Estimates, from a fitted model

ML-estimated volume per atom [Å³]
FeBrO (space group P21/c, monoclinic): 18.60
K2Cr2CdH12O14 (space group P21/c, monoclinic): 11.21
H2C5Se4: 17.00
SrLiP3F3Cl3O6: 17.17
La-Sn compound La5Sn9: 28.6
SrLa3Te2H11O17: 11.13
Nb-Sn compound Nb2Sn (space group Fmmm, orthorhombic): 18.74
Te6Mo2S4H4Br5: 25.2